In place of calculations or measurements, all entries below give a machine-learned model's estimate of what the named method would yield. Some random noise has been added.

The table lists the ML-estimated HSE06 binding energy (positive if they attract) (between neutral defects) for the Cl–Pt complex (Cl(O)–Pt(La)) in hexagonal lanthanum oxide (#164) as about 1.13 eV.
The entry for an interstitial silver atom attached to the Se2V complex in Ge records the ML-estimated HSE06 neutral-interstitial binding energy as 2.9 eV.
Property: relaxed work of adhesion; system: the Ag(111)/ruthenium diboride-structured OsB2(210) interface with sulfur at a coverage of 1/4 ML (remark: not checked against measurements); ML-estimated r2SCAN value: 1.1 J m⁻².
The interface segregation energy (lowest-energy interface site minus semiconductor bulk site) for beryllium on a host lattice site at the boundary between Si(001) and a film of Re (remark: an idealized interface), according to ML-estimated r2SCAN, is -2.2 eV.
The ML-estimated r2SCAN data give the segregation energy (energy change on moving the dopant from inside the semiconductor to its most stable interface site) for an interstitial molybdenum atom at the interface of Sc3Si5 on Si(001) (remark: an idealized interface) as about -2.1 eV.
[ML-estimated r2SCAN] The interface segregation energy (referenced to the dopant inside the semiconductor, negative if the best interface site attracts it) for magnesium on a host lattice site located at the Ge(110)/LaSi boundary (remark: an idealized interface) is -1.3 eV.
For reference, the ML-estimated HSE06 Eb (isolated defects minus complex) for neutral pair from neutral constituents for a Na–In defect pair (NaGe–InGe) in diamond-cubic germanium (Fd-3m) is 1.1 eV.
At the ML-estimated HSE06 level, the pair binding energy (positive if bound) for neutral pair from neutral constituents for a complex of gallium at a substitutional site and a silver interstitial defect in diamond cubic elemental silicon (Fd3̄m, cubic) is about 1.3 eV.
For the relaxed work of separation for a film of Al(111) on CrB-structured TaB(111) with hydrogen at 0.38 monolayer coverage at the interface (remark: not checked against measurements), the ML-estimated r2SCAN value is 2.00 J m⁻².
[ML-estimated HSE06] The complex binding energy (energy released on pairing) for neutral pair from neutral constituents for Ru on Ge's site next to interstitial B in diamond-cubic Ge (Fd-3m) is 2.3 eV.
The ML-estimated r2SCAN functional places the work of adhesion (energy per area to part the interface into relaxed surfaces, leaving the impurity where the energy is lower) for Cr(110) in contact with rock salt-structured TiN(110) across an interface containing sulfur at an areal density of 9.2 nm^-2 (remark: not checked against measurements) at 1.6 J m⁻².
The ML-estimated r2SCAN functional places the interface segregation energy for hydrogen at an interstitial site at the boundary between Si3Ge(001) and a film of amorphous Al0.5Ca0.5O0.91N0.23 (remark: an idealized interface; a learned potential made the glass) at -0.97 eV.
Our ML-estimated HSE06 estimate of the pairing energy (neutral defects, energy cost of separating the pair) for a complex of Ru at an interstitial site and Au at an interstitial site (Ru_i–Au_i) in calcium difluoride (CaF2) (Fm-3m) is about 4.2 eV.
If you need the relaxed separation work for Ru(0001) on HfO2(001) (baddeleyite type) with sulfur at a coverage of 0.62 ML between them (remark: this method failed a lab check: a work of adhesion's change between two substrates), ML-estimated r2SCAN+rVV10 gives 0.6 J m⁻².
The pair binding energy for neutral pair from neutral constituents (isolated defects minus complex) for a complex of Hf at a substitutional site and a Na interstitial in Ge, according to ML-estimated HSE06, is 0.4 eV.
